Output of a DFT surrogate.

Bi₂SbPO₆ (space group Pc) / ML-HSEsol / predicted band gap: 3.3 eV